Estimates for ideal, clean interfaces

Fm-3m LaS(100) on P63/mmc Os(0001) by ML-estimated r2SCAN+rVV10 -> work of separation 2.4 J/m²
GeTe(11-20) (R3m)/CdSe(110) (F-43m) interface by ML-estimated r2SCAN+rVV10 -> work of separation 0.66 J/m²
NbGa3(001) (I4/mmm)/HfH2(112) (I4/mmm) interface by ML-estimated r2SCAN+rVV10 -> work of separation 2.32 J/m²
P63/mmc VP(10-10) on I41/amd WB(112) by ML-estimated r2SCAN+rVV10 -> work of separation 2.77 J/m²
Rb2Se3(010) (Cmc2_1)/MnSe(100) (Fm-3m) interface by ML-estimated r2SCAN+rVV10 -> work of separation 0.56 J/m²
Ta3B2(110) (P4/mbm)/GaBO3(10-11) (R-3c) interface by ML-estimated r2SCAN+rVV10 (remark: this method failed a lab check: work of separation) -> work of separation 2.53 J/m²
YSi(010) (Cmcm)/NiSb(10-11) (P6_3/mmc) interface by ML-estimated r2SCAN+rVV10 -> work of separation 3.2 J/m²
MnPt(001) (P4/mmm)/Y2C3(100) (I-43d) interface by ML-estimated r2SCAN+rVV10 -> work of separation 2.55 J/m²
ThSe(100) (Fm-3m)/Ni2Ge(100) (Pnma) interface by ML-estimated r2SCAN+rVV10 -> work of separation 2.24 J/m²
PtTe2(0001) (P-3m1)/Zr5Si3(0001) (P6_3/mcm) interface by ML-estimated r2SCAN+rVV10 -> work of separation 2.08 J/m²
Pt2Ge(10-11) (P-62m)/ScTaO4(11-1) (P2/c) interface by ML-estimated r2SCAN+rVV10 (remark: this method failed a lab check: work of separation) -> work of separation 1.12 J/m²
RbBr(100) (Fm-3m)/SnSe(010) (Cmcm) interface by ML-estimated r2SCAN+rVV10 -> work of separation 0.24 J/m²
PrCd(111) (Pm-3m)/AuZn(110) (Pm-3m) interface by ML-estimated r2SCAN+rVV10 -> work of separation 2.2 J/m²
Ga2Se3(010) (Cc)/Li3N(10-10) (P6/mmm) interface by ML-estimated r2SCAN+rVV10 -> work of separation 1.69 J/m²
NdCd(100) (Pm-3m)/LaCu2(10-11) (P6/mmm) interface by ML-estimated r2SCAN+rVV10 -> work of separation 2.02 J/m²
I4/mmm La2BiO2(103) on P63/mmc Ru(10-10) by ML-estimated r2SCAN+rVV10 -> work of separation 2.18 J/m²
TiTc(100) (Pm-3m)/YScO3(100) (Pnma) interface by ML-estimated r2SCAN+rVV10 (remark: this method failed a lab check: work of separation) -> work of separation 2.17 J/m²
Nb5Si3(110) (I4/mcm)/Tc(10-10) (P6_3/mmc) interface by ML-estimated r2SCAN+rVV10 -> work of separation 4.82 J/m²
TaGe2(10-10) (P6_222)/LaSb(100) (Fm-3m) interface by ML-estimated r2SCAN+rVV10 -> work of separation 1.62 J/m²
ThO2(110) (Fm-3m)/BaSnO3(110) (Pm-3m) interface by ML-estimated r2SCAN+rVV10 -> work of separation 1.52 J/m²
Fm-3m CoSi2(110) on R-3c LaAlO3(01-12) by ML-estimated r2SCAN+rVV10 (remark: this method failed a lab check: work of separation) -> work of separation 1.5 J/m²
CoGa3(001) (P4_2/mnm)/CuInTe2(001) (I-42d) interface by ML-estimated r2SCAN+rVV10 (remark: this method failed a lab check: work of separation) -> work of separation 1.99 J/m²
IrO2(110) (P4_2/mnm)/KI(100) (Fm-3m) interface by ML-estimated r2SCAN+rVV10 (remark: this method failed a lab check: work of separation) -> work of separation 0.82 J/m²
Ti3AlN(100) (Pm-3m)/CaTe(100) (Fm-3m) interface by ML-estimated r2SCAN+rVV10 (remark: this method failed a lab check: work of separation) -> work of separation 0.8 J/m²